| compound | space group | method | estimated energy band gap [eV] |
|---|---|---|---|
| Lu2Ti2O5S2 | R3m | ML-HSE | 1.89 |
| Cs2Li5Sc2CuO10 | I-42m | ML-HSE | 2.42 |
| Ga12O17 | P63/mmc | ML-G0W0 with spin-orbit coupling | 4.35 |
| SrCuScTe3 | Cmcm | ML-HSE | 0.89 |
| C11H12Cl3N2O2AsS | P-1 | ML-HSE | 3.64 |
| Ra(O2)2 | C2/c | ML-HSE | 1.64 |
| Rb2PdF6 | Fm-3m | ML-HSE | 4.70 |
| C20F24AuCl2N8 | P-1 | ML-HSE | 1.84 |
| CdGaSbSe | Pmn21 | ML-HSE | 0.97 |
| Ag3RhSn2 | Pnma | ML-HSE | 0.00 |
| NaV2NbO8 | C2/m | ML-HSE | 3.78 |
| Cs3TeO4Cl | P-43m | ML-HSE | 4.90 |
| CrF3·9H2O | R3 | ML-HSE | 6.18 |
| AgSnAsTe | I212121 | ML-G0W0 with spin-orbit coupling | 0.19 |
| Cs2USBr5 | I4mm | ML-HSE | 2.78 |
| CuC4Si10H10Cl2 | P-1 | ML-HSE | 2.70 |